Neural-network predictions (not first-principles results):

MgCu2O3 (space group Imm2) (at 300 K) was studied in ML-r2SCAN meta-GGA, where its frequency below which heat is carried (90%) equals 189 cm-1.